Ni2Si contact on O-terminated diamond(111)
functional: ML-r2SCAN with HSE06 band edges
remark: this method failed a lab check
Schottky barrier to the conduction band: 3.3 eV